Every entry in this file is a machine-learned estimate of what the listed functional would return, not a calculated or measured result. Some random noise has been added.

Surrogate HSE | titanium at an interstitial site trapped by the vacancy-centred PV cluster in diamond cubic elemental silicon (#227) | trapping energy (energy released when the neutral cluster binds one more neutral interstitial) | 3.1 eV
In the case of a complex of one vacancy and two Be on adjoining lattice sites in Si with an interstitial aluminum atom attached, the sequential binding energy (energy with which the preformed neutral cluster holds one further neutral interstitial) from surrogate HSE is 3.93 eV.
If you need the trapping energy (energy released when the neutral cluster binds one more neutral interstitial) for the F_i defect trapped by the SeV cluster in Ge, surrogate HSE gives 1.79 eV.
The surrogate HSE value of the binding energy of the complex for neutral pair from neutral constituents (energy cost of separating the pair) for $\mathrm{Cu_{i}}$-$\mathrm{Na_{Ge}}$ in diamond-cubic germanium (Fd-3m, cubic) is 2.02 eV.
Q: What is the surrogate HSE binding energy (positive if they attract) (between neutral defects) for Li on Si's site next to interstitial S in zinc-blende SiGe (F-43m, an ordered alloy)? A: about 2.49 eV.
In this work, the binding energy (isolated defects minus complex) for neutral defects for a Mn interstitial next to a Sn atom occupying a Ge lattice site in zinc-blende SiGe (F-43m, #216, modeled as an ordered alloy) at the surrogate HSE level is 0.2 eV.
This section concerns a Li–Se defect pair (Li(Si)–Se(Ge)) in zinc-blende GeSi (F-43m, ordered alloy), whose binding energy Eb (> 0 is attractive) for neutral defects in surrogate HSE is about 2.5 eV.
Surrogate HSE puts the binding energy of the added interstitial for the dopant-decorated vacancy Sn4V in diamond-cubic Ge with the Zr_i defect attached (remark: all defects neutral) at 1.90 eV.
Based on surrogate HSE, the interstitial trapping energy (energy before capture minus energy after, neutral charge states throughout) for the vacancy-dopant cluster C2V in diamond cubic Si (Fd-3m) with an extra ruthenium atom between lattice sites attached is estimated at about 3.9 eV.
The short answer is that the surrogate HSE trapping energy (energy released when the neutral cluster binds one more neutral interstitial) for the copper interstitial held at a vacancy with one Sb on neighbouring lattice sites in α-Ge is about 3.3 eV.
We consider interstitial Fe next to interstitial Ni in diamond-cubic Ge (Fd-3m), for which the surrogate HSE binding energy of the complex for neutral defects (positive means attraction) is about 0.8 eV.
For the Bi3ZnV cluster in diamond-cubic germanium (remark: all defects neutral), the overall binding energy at the surrogate HSE level of theory is 5.8 eV.
Surrogate HSE pair binding energy (neutral defects, positive = bound) for the Pd_Si–Sn_Si complex in diamond cubic Si (Fd-3m): about 0.47 eV.
We report the surrogate HSE E_b (neutral defects, isolated defects minus complex) for Sr on Si's site next to Zn on Si's site in zinc-blende SiGe (F-43m, an ordered alloy) as about 1.2 eV.
The surrogate HSE number for the binding energy (positive if they attract) (between neutral defects) of the (Au$_{Si}$–Zr$_{Si}$) defect complex in zinc-blende SiGe (F$\bar{4}$3m, No. 216, long-range-ordered alloy) is 0.9 eV.
For a system consisting of the niobium-silicon pair (Nb_i–Si_Ge) in diamond-cubic Ge, the surrogate HSE binding energy (positive if they attract) (between neutral defects) is about 0.11 eV.
